ML estimates for known or invented materials (not calculations)

cesium cerium copper sulfide CsCe2CuS4 (space group Cmcm) | ML-r²SCAN+rVV10 | energy separation to the next conduction band of the same spin 0.04 eV
intermetallic Sc4FeAu3 (space group R-3m) | ML-DFT-r2SCAN | free-carrier plasma energy without interband screening 4.36 eV
strontium nickel oxide SrNi3O4 (space group P-62c) | ML-DFT-r2SCAN | maximum longitudinal piezoelectric strain constant 0.4 pC/N
H2CuAs4O12 (space group C2/c) | ML-r²SCAN+U | energy width of the spin-wave spectrum 3.8 meV
Hf2ZrPd (space group P4/mmm) | ML-DFT-r2SCAN | Im ε_inter at ħω = 3 eV 10.6
Ba3Nb2RuS5O7 (space group R-3c) | ML-DFT-r2SCAN | binding energy of the electron polaron 144 meV
C34H30Mo2NiO12 (space group P-1) | ML-r²SCAN+rVV10 | energy separation to the next conduction band of the same spin 0.06 eV
Tl2ZnSiO4 (space group Cmc2_1) | ML-r²SCAN+rVV10 | predicted band gap with SOC 2.26 eV